Estimates, from a fitted model

In what follows, the ML-estimated band gap of Zn₃Cs₂Ge₂S₈ is taken as 3.50 eV. In what follows, the ML-estimated band gap of WNa₂Br₆ is taken as 1.79 eV. In what follows, the ML-estimated θ_D of VNbHf is taken as 239 kelvins. In what follows, the ML-estimated second-order elastic constant C11 of Mo₃Sb₄.₉₈Te₂.₀₂ is taken as 185 GPa. In what follows, the ML-estimated θ_D of Rh₃Mn is taken as 393 kelvins. In what follows, the ML-estimated band gap of W₂BiNdO₉ is taken as 3.38 eV. In what follows, the ML-estimated lattice constant a of Ti₂.₅₇₆Al₁.₃₆₄Si₀.₀₃₆Sb₀.₀₂₄ [P6₃/mmc, No. 194] is taken as 5.23 Å. In what follows, the ML-estimated band gap of La₂Ti₃Cu₀.₈Ni₀.₂O₁₀ is taken as 2.75 eV. In what follows, the ML-estimated C12 of Ti₀.₆₇V₀.₃₃ is taken as 99 GPa. In what follows, the ML-estimated transverse acoustic velocity of YPPt is taken as 2.49 km/s. In what follows, the ML-estimated band gap of MnLa₂BaO₅ is taken as 3.02 eV. In what follows, the ML-estimated ion-clamped dielectric constant of ZnMgGe₂P₄ is taken as 9.3.